Estimates, from a fitted model

For each compound: ML-estimated C11 [GPa]; ML-estimated thermal conductivity λ [W/(m K)]; ML-estimated formation enthalpy [eV per atom]; ML-estimated bulk modulus [GPa]; ML-estimated atomic volume [Å³]
LiMgF3 = 140 6.8 -3.6 85 9.81
HoCo2B1.92Ga0.08C = 320 21.0 -0.49 194 10.80
K3Gd6Sc5O18 = 220 2.14 -3.6 124 14.11
Rh5Se3 = 240 9.8 -0.28 161 15.97
Sr0.2Mg0.8ZrN2 = 360 6.0 -1.6 172 12.00
CaPd = 80 123 -0.66 62 21.8
ZrTi3GaN2 = 350 17.6 -1.3 183 13.30
InP0.96Ge0.04S4 = 41 1.91 -0.51 24.5 24.1